Estimates from a network trained on simulations (not first-principles results):

CrCuF₅ in P1̄ / ML-HSE06 / predicted E_gap 3.83 eV
Na₂SbAsSeS₃ in P1 / ML-HSE06 / predicted E_gap 1.78 eV
Pd₆Nb₃UY₂Se₁₅ in R3m / ML-HSE06 / predicted E_gap 0.09 eV
CdCO₂ in P2₁/c / ML-HSE06 / predicted E_gap 4.16 eV
Sc6C2NS2 in C2/m / ML-HSE06 / predicted E_gap 0.00 eV
Li₂SiSe₃ in P2₁/c / ML-DD-RSH-CAM with spin-orbit coupling / predicted E_gap 4.03 eV
Au₂Sr₂I in P1̄ / ML-HSE06 / predicted E_gap 0.00 eV
Sr3As14 in P21/c / an ML model of an optimally tuned hybrid with spin-orbit coupling / predicted E_gap 1.89 eV